Estimated by a model fitted to DFT

crystal	theory	work of separation [J/m^2]
CaSnO3 (0001) (R-3)/MoS2 (0001) (P6_3/mmc) interface	ML-r2SCAN+rVV10	0.5